# Machine-learning estimates (not simulated directly)

compound & symmetry & theory & lightness in the CIE L*a*b* color space \\
\hline
Sr2AuZn2 & C2/m, No. 12 & ML-DFT-r2SCAN & 83.6 \\
Ca2LaGa4 & Immm & ML-DFT-r2SCAN & 75.5 \\
MgAu6Sn & P4/mmm, No. 123 & ML-DFT-r2SCAN & 86.7 \\
SrMnC & P4/nmm, No. 129 & ML-r2SCAN+rVV10 & 69.5 \\
La2ScSi3 & P21/m & ML-DFT-r2SCAN & 73.9 \\
Ba3Cu3Os2RuO12 & F-43m, No. 216 & ML-DFT-r2SCAN & 54.3 \\
Y6Ag5 & Immm & ML-DFT-r2SCAN & 72.4 \\
NiRh3Os4 & I4/mmm, No. 139 & ML-DFT-r2SCAN & 89.3 \\
Zr3TaFe & C2/m, No. 12 & ML-DFT-r2SCAN & 80.6 \\
In2SbO & Pbam, No. 55 & ML-r2SCAN+rVV10 & 75.0 \\
ZrAuZnGe & Pmmm & ML-DFT-r2SCAN & 77.4 \\
ZrNi2Sb2 & C2/m, No. 12 & ML-DFT-r2SCAN & 75.6 \\
BaScPd2 & P4/mmm, No. 123 & ML-DFT-r2SCAN & 76.5 \\
Mg2PdPt & P21, No. 4 & ML-DFT-r2SCAN & 82.8 \\
Ta3Fe6SiSn4Te14 & P21/m & ML-r2SCAN+rVV10 & 73.4 \\
Ti2Ru3Al & P4/mmm, No. 123 & ML-DFT-r2SCAN & 79.4 \\
Ti5HfC5 & C2/m & ML-DFT-r2SCAN & 73.4 \\
Ta5Ru6Ti & Immm, No. 71 & ML-DFT-r2SCAN & 78.9 \\
TaNbW2S8 & Pmm2, No. 25 & ML-r2SCAN+rVV10 & 62.6 \\
Sr3Ca3Al8Au4 & C2/m, No. 12 & ML-DFT-r2SCAN & 79.9 \\
Sc5SnSb3 & P63/mcm, No. 193 & ML-DFT-r2SCAN & 73.1 \\
Mg3Ru4Au6 & Cmcm, No. 63 & ML-DFT-r2SCAN & 83.3 \\
Sn3Sb2Te6 & P-3 & ML-r2SCAN+rVV10 & 80.1 \\
Co3Ag2Zn9 & P2/m, No. 10 & ML-DFT-r2SCAN & 79.9 \\